1. orthorhombic Hf₂ScN₂ (Amm2, orthorhombic): ML-r²SCAN predicted VBM–CBM gap 0.00 eV
2. single-layer platinum diselenide contacted by gold(100): ML-r²SCAN+rVV10 with HSE06 band edges (remark: this method failed a lab check) ΦBn 0.86 eV
3. iron tetraboride/gallium arsenide (001) interface: ML-r²SCAN with HSE06 band edges (remark: this method failed a lab check) ΦBn 0.61 eV
4. monoclinic Mn₅Al₅Cl₂ (C2/m, monoclinic), (313̄) face: ML-r²SCAN vacuum work function 4.19 eV
5. α-LaB₃O₆, Cl_O center, optimal growth conditions for forming the defect: ML-r²SCAN with HSE06 band edges (remark: further charges may be stable) defect formation energy E^f for a mid-gap Fermi level 2.19 eV
6. monoclinic Sr₃YFeN₄ (P2₁/m, monoclinic): ML-HSE06 predicted VBM–CBM gap 1.47 eV
7. amorphous 41.6Al₂O₃-35.4Ta₂O₅-14.2SiO₂-8.8TiO₂ (mol%): ML-r²SCAN (remark: a learned potential made the glass) per-atom formation energy -3.02 eV per atom
8. Na4V3Ge7RuO24 (C2): ML-r²SCAN+U electron band mass 13.1 m0
9. CaCrO4 (I41/amd): ML-r²SCAN (remark: without LO-TO splitting) maximum zone-center phonon frequency (no LO-TO splitting) 966 cm^-1
10. Hf(0001) on Si3N4(0001) (α-silicon nitride structure): ML-r²SCAN+rVV10 with HSE06 band edges ΦBn 3.46 eV
11. orthorhombic Mg₃Se₂I₂ (F222, orthorhombic): ML-r²SCAN optical permittivity ε_opt 3.93
12. monoclinic Sc₃ReO₈ (P2₁/c, monoclinic): ML-HSE06 predicted VBM–CBM gap 3.05 eV